Estimates for ideal, clean interfaces

| compound | theory | remark | work of separation [J/m²] |
|---|---|---|---|
| RbErO2(0001)/Ba3P4(010) junction | surrogate r2SCAN+rVV10 | - | 0.3 |
| Y2BiO2(101)/NbPd3(112) junction | surrogate r2SCAN+rVV10 | - | 1.93 |
| P63/mmc La(0001) on Pm-3m Ni3Si(110) | surrogate r2SCAN+rVV10 | - | 3.69 |
| I4/mcm W2B(211) on P4/nmm LaSF(001) | surrogate r2SCAN+rVV10 | this method failed a lab check: work of separation | 1.85 |
| Co2FeAl(110)/antimony selenide (100) junction | surrogate r2SCAN+rVV10 | this method failed a lab check: work of separation | 2.03 |
| palladium diarsenide (110)/hexagonal cobalt(0001) junction | surrogate r2SCAN+rVV10 | - | 2.47 |
| Imm2 Cu2GeTe3(121) on F-43m AlSb(110) | surrogate r2SCAN+rVV10 | this method failed a lab check: work of separation | 0.76 |
| P63/mmc Pt2Si3(10-10) on Fm-3m Ca(100) | surrogate r2SCAN+rVV10 | - | 2.57 |
| Ir3Si4(100)/nickel(II) sulfide (11-20) junction | surrogate r2SCAN+rVV10 | - | 1.75 |
| P31c Si3N4(10-10) on P-4m2 AlInP2(112) [zincblende (110)] | surrogate r2SCAN+rVV10 | - | 1.96 |
| Cmc21 Sr2Nb2O7(010) on Fm-3m Rb2PtCl6(110) | surrogate r2SCAN+rVV10 | - | 0.24 |
| osmium(10-10)/silver phosphate (100) junction | surrogate r2SCAN+rVV10 | this method failed a lab check: work of separation | 2.2 |
| chromium(111)/copper zinc silicon sulfide (010) junction | surrogate r2SCAN+rVV10 | this method failed a lab check: work of separation | 1.9 |
| titanium monosilicide (001)/rubidium chloride (110) junction | surrogate r2SCAN+rVV10 | this method failed a lab check: work of separation | 0.7 |
| P4/mbm Mo3B2(110) on R-3m RbNdSe2(10-14) | surrogate r2SCAN+rVV10 | this method failed a lab check: work of separation | 1.56 |
| tungsten monoboride (001)/indium arsenide (100) junction | surrogate r2SCAN+rVV10 | this method failed a lab check: work of separation | 2.06 |